Every entry in this file is a machine-learned estimate of what the listed functional would return, not a calculated or measured result. Some random noise has been added.

Surrogate r2SCAN predicts the bulk-to-interface transfer energy (dopant energy at the best interface site minus that in the semiconductor) for the Zr interstitial at the interface that Ge(111) forms with TiAl3 (remark: an idealized interface) to be -2.81 eV.
Note that the surrogate r2SCAN minimum segregation energy (interface minus semiconductor interior, at the most favourable site) for interstitial Pt at the interface of Si(111) with an overlayer of Gd5Si3 (relaxed from COD 1533596) (remark: an idealized interface) is -3.3 eV.
Applied to interstitial Na at the buried interface of TiAl-covered Si(111) (remark: an idealized interface), surrogate r2SCAN gives the interface segregation energy (referenced to the dopant inside the semiconductor, negative if the best interface site attracts it) as -1.2 eV.
Question: For interstitial Ru at the Si(110) face beneath a layer of Mo3Ge (remark: an idealized interface), what is the segregation energy (negative when the best interface site is more stable than a site inside the semiconductor) in surrogate r2SCAN? Answer: -2.2 eV.
